At the ML-DFT-r2SCAN level, Al5Pd4Zn in P4/mmm shows a density of 7.2 g/cm3.
According to ML-r2SCAN shifted to the HSE06 gap, LaAcTc2O10 in P-4m2 has a Δn (long-wavelength limit) of 0.023.
According to ML-DFT-r2SCAN, CuLuS4 in P2/m has a bulk modulus −V(∂P/∂V) of 48 GPa.
At the ML-DFT-r2SCAN level, the (20-21) surface of FeAl3 in P63/mmc shows an isotropic part of the surface stress tensor (positive for tension) of 1.6 N/m.
According to ML-DFT-r2SCAN, Ti5TaRu4 in P4/mmm has an elastic stiffness C66 of 85 GPa.
According to ML-HSE06+SOC, the interface of ZnSe with AlAs (substrate: GaAs(001)) has an estimated Eg(ZnSe) of 2.3 eV.
According to ML-DFT-r2SCAN, Y2Ba3Ge4 in Cmce has a reflectivity at 650 nm of 44 %.
According to ML-r2SCAN+U, CoB2O4 in P42/m (at 300 K) has a phonon frequency below which 90% of the heat is carried of 372 cm-1.
At the ML-DFT-r2SCAN level, a neutral vacant oxygen site (VO) in Ta6O in P-31c (O-rich conditions) shows a formation energy without structural relaxation of 5 eV.
According to ML-r2SCAN shifted to the HSE06 gap, SrAu2F8 in P4/mcc has a Δn (long-wavelength limit) of 0.11.
According to ML-r2SCAN+SOC, CsLaHgS3 in Cmcm has a valence-band spin-splitting strength αv of 0.000 eV Å.
According to ML-r2SCAN+U+rVV10 shifted to the HSE06 gap, (NH4)3Fe(PO3F)2F2 in P21/m has a zero-frequency electronic refractive index of 1.56.
At the ML-DFT-r2SCAN level, Ba3Sr3Au4 in Amm2 shows a reflectivity at 633 nm of 66 %.
According to ML-r2SCAN+rVV10 shifted to the HSE06 gap, Ba2HI2F in P-4m2 has a Vd of 27.
According to ML-DFT-r2SCAN, Zr2AgIn2 in C2/m has a lowest plasmon excitation energy of 13 eV.
At the ML-DFT-r2SCAN level, MnNbB4 in Immm shows an unscreened plasma energy (minimum over polarisation directions) of 4.5 eV.